hexagonal CuAlO₂(10-10)/AlGa₃N₄(010) [wurtzite (11-20)] by ML-r2SCAN+rVV10 (remark: this method failed a lab check) -> ideal work of separation 1.08 J m-2
As2 F1 I2 in Fmmm by ML-r2SCAN+rVV10 -> lattice contribution to the thermal conductivity at 300 K (directional average, single isotope per element, r2SCAN + BTE) 0.93 W/m-K
Ge₁₄Si₁₀Te₆₄Se₁₂ glass (at.%) by ML-r2SCAN+rVV10 (remark: a learned potential made the glass) -> modulus of elasticity in tension 17.9 GPa
Ga₂₈Sb₉Te₄₇S₁₆ glass (at.%) by ML-r2SCAN+D3 (remark: a learned potential made the glass) -> E_form -0.28 eV/atom
a-SiO₂/a-HfO₂ (oxide layer: 50% Rb + 50% Ga) by ML-DFT (r2SCAN) (remark: a learned potential made the glass; this method failed a lab check; the HfO2 is largely crystalline) -> shift in threshold voltage -1.025 V
Ga₄₁Sc₁₀Te₂₂Se₂₇ glass (at.%) by an ML model of a learned potential -> mass density (ρ) 4.70 g/cm³
O6 Ra1 Te1 Ti1 in P-31c, Va_Ra, growth conditions most conducive to defect formation by ML-r2SCAN with HSE06 band edges (remark: further charges may be stable) -> formation energy (E_F = E_g/2) 3.19 eV
K2Pb3Cl8 in C2/m by ML-DFT (r2SCAN) -> lattice contribution to the thermal conductivity at 300 K (directional average, single isotope per element, r2SCAN + BTE) 0.59 W/m-K
(SiO₂)₀.₅₂(MgO)₀.₄₈ glass by ML-DFT (r2SCAN) (remark: a learned potential made the glass) -> E_form -2.92 eV/atom
Pd11 Si1 Sr1 in C2/m by ML-DFT (r2SCAN) -> free-carrier plasma frequency 3.26 eV
junction between NaTa₀.₅Nb₀.₅O₃ and BiAl₀.₂₅Sc₀.₇₅O₃, coherently strained to (001)-oriented GdScO₃ by an ML model of a dielectric-dependent hybrid + spin-orbit coupling (remark: this method failed a lab check) -> valence band offset of the first layer with respect to the second layer -0.82 eV
ScNiSb(100)/SnF₃(100) by ML-r2SCAN+rVV10 with HSE06 band edges -> valence band offset of the film with respect to the substrate 3.39 eV
Ag2 Ba3 In3 in Cmcm by ML-DFT (r2SCAN) -> ρ(300 K) 116 μΩ-cm
La2 Li1 Si2 in P4/mbm, (210) surface by ML-DFT (r2SCAN) -> surface energy γ 1.01 J m-2
C1 Ga1 N3 Zn1 in P-1, absolute temperature 300 K by ML-DFT (r2SCAN) -> lattice contribution to thermal conductivity in the isotopically pure limit 16.7 W/m-K
Cd1 Cs3 F9 Hg1 in P-3m1 by ML-hybrid DFT (HSE06) -> predicted band gap E_g 0.72 eV